Surrogate-model predictions

Within estimated HSE06, the first-neighbour pair formed by one B atom in place of a host In atom and N substituting for P in zinc-blende InP is found to have a complex binding energy with E_F at the valence band's top of -0.3 eV. The Ge_Ga-Ni_i complex in β-Ga2O3 was studied in ML-predicted HSE06, where its pair binding energy at total charge +1 equals 0.1 eV. Within estimated r2SCAN, Br_i in the +1 charge state in LaAlO3 (R-3c) (rhombohedral) is found to have a hopping barrier for long-range diffusion of 1.5 eV. Within surrogate HSE06, lanthanum on the zinc site beside substitutional indium on the zinc sublattice in crystalline InGaZnO4, with Ga and Zn ordered in rows is found to have a binding energy (positive if they attract) (Fermi level at the conduction band's bottom) of -0.29 eV. Within estimated HSE06, Ti substituting for Hf next to As occupying one O site in monoclinic HfO2 (remark: shallow levels aren't counted) is found to have a E(+5/+3) − E_VBM of 1.63 eV. Within surrogate HSE06, migration of interstitial W in GaN (P63mc) (wurtzite, charge +1) is found to have an energy barrier for diffusion (excluding formation) of 1.25 eV. Cd on Sn's site next to Si on Sn's site in alpha-SnO (P4/nmm) was studied in estimated HSE06 (remark: shallow levels aren't counted), where its transition level below conduction band (0/-2) equals 0.12 eV. The nearest-neighbour configuration of a single Na interstitial and an interstitial Co atom in fluorite CaF2 was studied in estimated HSE06 (remark: shallow levels aren't counted), where its energy of the +1/0 transition above the valence band top equals 7.68 eV. A complex of Ge substituting for Al and a F atom at an interstitial site in α-Al2O3 was studied in ML-HSE06, where its energy gain upon Ge_Al(+1) + F_i(-1) → Ge_Al–F_i(0) equals 0.58 eV. The 1NN complex of one P atom in place of a host N atom with Sb substituting for B in h-BN (P63/mmc) was studied in ML-estimated HSE06 (remark: shallow levels aren't counted), where its transition level for 0/-1 relative to the VBM equals 4.59 eV. Lu substituting for In paired with Ti replacing an In atom in bixbyite In2O3 was studied in ML-HSE06, where its binding energy associated with Lu_In(0) + Ti_In(+1) → Lu_In–Ti_In(+1) equals 0.07 eV. Within estimated HSE06, the In_Hf-Sc_Zr pair in Hf0.5Zr0.5O2 in hafnia's polar orthorhombic form, with Hf and Zr in alternate (001) planes is found to have an association energy for In_Hf(+1) + Sc_Zr(+1) → In_Hf–Sc_Zr(+2) of 0.74 eV. Within ML-predicted HSE06, Y substituting for Si as a nearest neighbour of an interstitial Na atom in β-Si3N4 (P63/m) is found to have a complex binding energy with E_F at the conduction band's bottom of 0.14 eV. Within surrogate HSE06, the Al_Zn-Ge_Zn complex in wurtzite ZnO is found to have a binding energy (positive if they attract) (between neutral defects) of -0.02 eV. A nearest-neighbor pair of a sodium atom at an interstitial site and tungsten replacing a gallium atom in zinc-blende GaSb (F-43m) was studied in ML-estimated HSE06, where its binding energy with the Fermi level at the valence band's top equals -0.09 eV. Co in interstitial configuration, q = +2 in ZrO2 (P42/nmc) (tetragonal) was studied in ML-estimated r2SCAN, where its migration enthalpy equals 2.37 eV. Within surrogate r2SCAN, vacancy-assisted F on Co sites (with V_Co) in hcp Co is found to have a migration barrier of 0.77 eV. Within ML-HSE06, the F_i-N_i complex in 3C-SiC (F-43m) is found to have a binding energy for F_i(-1) + N_i(+1) → F_i–N_i(0) of 1.72 eV. Within ML-HSE06, the Li_W-N_S pair in 2H-WS2 (P63/mmc) is found to have a binding energy for all-neutral constituents of 0.63 eV. The nearest-neighbour pair of one Sn atom in place of a host Si atom and Zr at a site normally held by Si in hafnon, HfSiO4 was studied in ML-estimated HSE06, where its pair binding energy at total charge -2 equals 0.32 eV. The Si vacancy in the first coordination shell of a single Na interstitial in α-quartz SiO2 was studied in ML-HSE06, where its binding energy of the pair in charge state -2 equals 4.91 eV. The Ba_Al-Mn_Al pair in w-AlN was studied in ML-estimated HSE06, where its energy released by the reaction Ba_Al(-1) + Mn_Al(0) → Ba_Al–Mn_Al(-1) equals 0.56 eV. Substitutional vanadium neighboring substitutional arsenic in Si was studied in ML-HSE06 hybrid DFT, where its pairing energy (positive = bound) for As_Si[+1] + vanadium_Si[0] → (As_Si–vanadium_Si)[+1] equals 0.37 eV. As migration by the interstitial mechanism in SnO2 (P42/mnm) (rutile, charge -1) was studied in ML-estimated r2SCAN, where its migration barrier equals 0.78 eV.